Machine-learning estimates for possibly hypothetical materials (not first-principles results):

Q: What does ML-r2SCAN+rVV10 and r2SCAN give for hexagonal diboron trisulfide (B2S3) (P6_1)?
A: The largest shear piezoelectric modulus d is 2.3 pC/N.